Estimates for ideal, clean interfaces

Compound & Method & Remark & Result \\
\hline
Fm-3m Co2FeAl(111)/Cmcm ZrSi2(001) interface & estimated r²SCAN+rVV10 & - & ideal work of separation (W_sep) 4.1 J/m^2 \\
R-3 BiI3(0001)/Pnma YCuS2(100) interface & estimated r²SCAN+rVV10 & - & ideal work of separation (W_sep) 0.3 J/m^2 \\
Fd-3m TiW(100) [bcc (100)]/Fd-3m YPt2(111) interface & estimated r²SCAN+rVV10 & - & ideal work of separation (W_sep) 4.2 J/m^2 \\
Pm-3m Ti3AlC(100) on I41md TaP(001) & estimated r²SCAN+rVV10 & - & ideal work of separation (W_sep) 4.4 J/m^2 \\
P63/mcm Hf5Ge3(0001)/R-3m RbErS2(0001) interface & estimated r²SCAN+rVV10 & this method failed a lab check: work of separation & ideal work of separation (W_sep) 0.8 J/m^2 \\
Fm-3m HfN(100)/Fm-3m TbAs(100) interface & estimated r²SCAN+rVV10 & - & ideal work of separation (W_sep) 1.4 J/m^2 \\
Pbca HfO2(001) on Fm-3m KCl(100) & estimated r²SCAN+rVV10 & - & ideal work of separation (W_sep) 0.6 J/m^2 \\
interface between Pt(001) and sinoite-structured Si2N2O(010) & estimated r²SCAN+rVV10 & this method failed its lab check & separation work 2.3 J/m^2 \\
P6322 Ni3N(10-11)/P6/mmm BaAg5(10-10) interface & estimated r²SCAN+rVV10 & - & ideal work of separation (W_sep) 2.5 J/m^2 \\
Fm-3m LaSe(100)/Pnma IrGe(101) interface & estimated r²SCAN+rVV10 & - & ideal work of separation (W_sep) 2.3 J/m^2 \\
Fm-3m PbF2(110)/P-62m SrP(10-10) interface & estimated r²SCAN+rVV10 & - & ideal work of separation (W_sep) 1.5 J/m^2 \\
P63/mmc Hf(10-11) on P4/mmm TiAl(001) & estimated r²SCAN+rVV10 & - & ideal work of separation (W_sep) 4.1 J/m^2 \\
interface between Pd(001) and rock salt-structured BaO(001) & estimated r²SCAN+rVV10 & this method failed a lab check: a work of adhesion's change between two substrates & separation work 1.2 J/m^2 \\
I4/mcm W5Si3(101)/Cmcm YSi(001) interface & estimated r²SCAN+rVV10 & - & ideal work of separation (W_sep) 2.9 J/m^2 \\
I4/mmm ZrH2(101)/I-42m Ag2ZnSnS4(001) interface & estimated r²SCAN+rVV10 & this method failed a lab check: work of separation & ideal work of separation (W_sep) 1 J/m^2 \\
Cmcm ZrSi2(021)/R-3c Fe2O3(0001) interface & estimated r²SCAN+rVV10 & this method failed a lab check: work of separation & ideal work of separation (W_sep) 1.8 J/m^2 \\
R-3m Ba2NF(0001)/I-42d CuGaSe2(110) interface & estimated r²SCAN+rVV10 & - & ideal work of separation (W_sep) 0.6 J/m^2 \\
R-3m PtTe(0001)/P-3m1 Pr2O2Se(0001) interface & estimated r²SCAN+rVV10 & this method failed a lab check: work of separation & ideal work of separation (W_sep) 0.8 J/m^2 \\
Fm-3m PbSe(111)/Cmcm AgCuS(001) interface & estimated r²SCAN+rVV10 & - & ideal work of separation (W_sep) 0.4 J/m^2 \\
P63/mmc Zn(0001) on C2/m Nb6C5(11-1) & estimated r²SCAN+rVV10 & - & ideal work of separation (W_sep) 2.7 J/m^2 \\
Pm-3m Ni3Si(100)/I-42d AgGaTe2(110) interface & estimated r²SCAN+rVV10 & this method failed a lab check: work of separation & ideal work of separation (W_sep) 2.3 J/m^2 \\
Pm-3m ScRh3(110)/Cmm2 V2MoO8(010) interface & estimated r²SCAN+rVV10 & this method failed a lab check: work of separation & ideal work of separation (W_sep) 2.9 J/m^2 \\
I4/mcm TlInTe2(110) on P-3m1 SrZn2As2(10-11) & estimated r²SCAN+rVV10 & - & ideal work of separation (W_sep) 0.5 J/m^2 \\
P21/c MoO2(010)/Cmc21 Ca3Ti2O7(110) interface & estimated r²SCAN+rVV10 & this method failed a lab check: work of separation & ideal work of separation (W_sep) 0.9 J/m^2 \\
Pnma ZrGe(010) on P63/mmc Ta3AlC2(0001) & estimated r²SCAN+rVV10 & - & ideal work of separation (W_sep) 3.8 J/m^2 \\
P63/mmc La(0001)/Fm-3m KBr(110) interface & estimated r²SCAN+rVV10 & this method failed a lab check: work of separation & ideal work of separation (W_sep) 0.5 J/m^2 \\
Pm-3m SrTl(111)/P63/mmc AuSn(0001) interface & estimated r²SCAN+rVV10 & - & ideal work of separation (W_sep) 2.2 J/m^2 \\
Fm-3m Ba2MgWO6(111)/P42/m La2Pd2O5(110) interface & estimated r²SCAN+rVV10 & - & ideal work of separation (W_sep) 2.1 J/m^2 \\
Pnma PtSi(101)/P63/mmc Hf3Al3C5(0001) interface & estimated r²SCAN+rVV10 & - & ideal work of separation (W_sep) 3.2 J/m^2 \\
Fm-3m Ca(111)/Pnma BaCu2S2(100) interface & estimated r²SCAN+rVV10 & this method failed a lab check: work of separation & ideal work of separation (W_sep) 2 J/m^2 \\
P63mc GaN(0001)A on P-3m1 HfS2(0001) & estimated r²SCAN+rVV10 & - & ideal work of separation (W_sep) 1.2 J/m^2 \\
Pm-3m TmIn3(100)/P63/mmc MoS2(0001) interface & estimated r²SCAN+rVV10 & this method failed a lab check: work of separation & ideal work of separation (W_sep) 1 J/m^2 \\